1. Pd₉InGa₂ [P4/mmm, No. 123]: ML-r2SCAN elastic constant C13 159 GPa
2. Ba₂Ag₂Zn₁₅ [R3̄m, No. 166]: ML-r2SCAN elastic constant C13 39 GPa
3. Ca₄Pd₃Al [Pmm2, No. 25]: ML-r2SCAN elastic constant C13 33 GPa
4. La₂MgGa [P4/mmm, No. 123]: ML-r2SCAN elastic constant C13 35 GPa
5. Ba₃Ta₂Sr₅F₂ [I4/mmm, No. 139]: ML-r2SCAN elastic constant C13 14 GPa
6. ordered Hf₀.₅Ti₁.₅Au [P4mm, No. 99]: ML-r2SCAN elastic constant C13 126 GPa
7. TbYMn₄Au₄ [Pmma, No. 51]: ML-r2SCAN elastic constant C13 73 GPa
8. BaAl(BO₃)H₂ [P6̄2c, No. 190]: ML-r2SCAN elastic constant C13 34 GPa